compound	symmetry	method	result
MgBeSiO(BO3)2	R3, no. 146	ML-r2SCAN, quasi-harmonic to first order	mean linear thermal expansion at 300 K by r2SCAN 2.1 10⁻⁶/K
Ti15Se8	C2/m	ML-r2SCAN+rVV10, quasi-harmonic to first order	mean linear thermal expansion at 300 K by r2SCAN 10.2 10⁻⁶/K
1T-Li2MnO2	-	ML-r2SCAN meta-GGA	mean linear thermal expansion at 300 K 17.7 ppm/K
Tl4Si6B4Se2SO3	P-1, no. 2	ML-r2SCAN+rVV10	mean linear thermal expansion at 300 K 12.6 ppm/K
Ti4InN2	Cmcm, no. 63	ML-r2SCAN meta-GGA	mean linear thermal expansion at 300 K 7.8 ppm/K
Cs4KRbCr2F12	Cc, no. 9	ML-r2SCAN, quasi-harmonic to first order	mean linear thermal expansion at 300 K by r2SCAN 27.3 10⁻⁶/K
ScAsO4	I41/amd	ML-r2SCAN, quasi-harmonic to first order	mean linear thermal expansion at 300 K by r2SCAN 4.9 10⁻⁶/K
Ba2Ca2YIr	P4mm, no. 99	ML-r2SCAN, quasi-harmonic to first order	mean linear thermal expansion at 300 K by r2SCAN 15.5 10⁻⁶/K
Cs2ZnTe2	Ibam, no. 72	ML-r2SCAN meta-GGA	mean linear thermal expansion at 300 K 24.5 ppm/K
Ga12TeWO24	Pmc2_1, no. 26	ML-r2SCAN, quasi-harmonic to first order	mean linear thermal expansion at 300 K by r2SCAN 4.5 10⁻⁶/K
Sr3Hf3Ti12Co15Cu4	P4/mmm, no. 123	ML-r2SCAN, quasi-harmonic to first order	mean linear thermal expansion at 300 K by r2SCAN 9.8 10⁻⁶/K
TaNiIr	Pnma, no. 62	ML-r2SCAN, quasi-harmonic to first order	mean linear thermal expansion at 300 K by r2SCAN 7.4 10⁻⁶/K